Estimated by a model fitted to DFT

zincblende ZnTe (space group F-43m, no. 216), tantalum interstitial migration, 2+ charge state by surrogate DFT-HSE06 -> migration barrier 1.62 eV